These calculated values have been blurred a little, so none is exact

Calculations on a Zn–B defect pair (ZnSi–BSi) in diamond cubic Si with approximate HSE06 yield a binding energy (positive if they attract) (B_Si(-1) + Zn_Si(0) → B_Si–Zn_Si(-1)) of 0.18 eV.
Calculations on an Y–Mg defect pair (YZr–MgZr) in monoclinic ZrO2 with approximate HSE06 yield a binding energy (positive if they attract) (between neutral defects) of 0.91 eV.
Calculations on Be on Si's site next to S on C's site in 4H-SiC [P63mc] with approximate HSE06 yield a binding energy (positive if they attract) (between neutral defects) of 7.31 eV.
Calculations on a vacancy–N defect pair (VO–NO) in monoclinic HfZrO4 [Pc] (ordered alloy structure) with approximate HSE06 (remark: a level of N_O–v_O may be missing) yield a transition level above valence band (+1/0) of 4.17 eV.
Calculations on Pd_i migration in zincblende GaAs [F-43m] (q=0) with approximate r2SCAN yield a migration barrier (in all three dimensions) of 0.15 eV.
Calculations on a Mg–Hf defect pair (MgSi–HfSi) in β-Si3N4 [P63/m] with approximate HSE06 yield a binding energy (positive if they attract) (Hf_Si(0) + Mg_Si(-2) → Hf_Si–Mg_Si(-2)) of 0.26 eV.
Calculations on a Si–Ca defect pair (SiGa–CaGa) in β-Ga2O3 [C2/m] with approximate HSE06 yield a binding energy (positive if they attract) (between neutral defects) of 4.39 eV.
With approximate HSE06, we obtain for a Zr–Mg defect pair (ZrHf–MgHf) in ferroelectric orthorhombic HfO2 (remark: the host may rearrange around Mg_Hf(0)) a binding energy (positive if they attract) (between neutral defects) of 0.6 eV.
With approximate HSE06, we obtain for C on Al's site next to F on O's site in α-Al2O3 [R-3c] (remark: C_Al–F_O can rearrange into a lower defect) a binding energy (positive if they attract) (C_Al(+2) + F_O(+1) → C_Al–F_O(+3)) of -0.15 eV.
With approximate r2SCAN, we obtain for V_B-mediated Hf_B diffusion in zincblende BN [F-43m] (q=-2) a migration barrier (in all three dimensions) of 5.03 eV.
Calculations on a H–Be defect pair (H_i–Be_Ga) in hexagonal GaN with approximate HSE06 yield a binding energy (positive if they attract) (between neutral defects) of 4.88 eV.
Calculations on a Si–N defect pair (SiHf–NO) in tetragonal HfSiO4 [I41/amd] with approximate HSE06 (remark: N_O–Si_Hf(+5) may not be converged; N_O–Si_Hf(+4) may not be converged) yield a transition level above valence band (+5/+4) of 0.41 eV.
With approximate HSE06, we obtain for a Mg–Ge defect pair (MgC–GeC) in diamond (C) a binding energy (positive if they attract) (Ge_C(0) + Mg_C(0) → Ge_C–Mg_C(0)) of 2.65 eV.
Calculations on a C–C defect pair (CN–CN) in wurtzite AlN with approximate HSE06 yield a binding energy (positive if they attract) (C_N(-1) + C_N(-1) → C_N–C_N(-2)) of -0.59 eV.
Calculations on a N–F defect pair (NO–FO) in bixbyite In2O3 [Ia-3] with approximate HSE06 yield a binding energy (positive if they attract) (F_O(+1) + N_O(+3) → F_O–N_O(+4)) of -0.79 eV.
Calculations on a H–vacancy defect pair (H_i–V_Si) in low quartz (SiO2) with approximate HSE06 yield a transition level above valence band (+1/0) of 2.32 eV.
Calculations on a Si–Ga defect pair (SiGe–GaGe) in diamond-cubic Ge with approximate HSE06 yield a binding energy (positive if they attract) (Fermi level at the conduction band's bottom) of -0.24 eV.
With approximate HSE06, we obtain for a Na–Li defect pair (NaMg–LiMg) in rocksalt MgO a binding energy (positive if they attract) (Fermi level at the valence band's top) of 0.7 eV.
Calculations on V_Al-mediated Sn_Al diffusion in fcc Al [Fm-3m] with approximate r2SCAN yield a migration barrier (in all three dimensions) of 1.09 eV.
Calculations on a Zn–N defect pair (ZnGa–NO) in monoclinic InGaZnO4 [P2/m] (ordered alloy structure) with approximate HSE06 (remark: the host may rearrange around N_O–Zn_Ga(+4); N_O–Zn_Ga(+4) may not be converged; N_O(+4) may not be converged) yield a binding energy (positive if they attract) (N_O(+4) + Zn_Ga(0) → N_O–Zn_Ga(+4)) of 1.58 eV.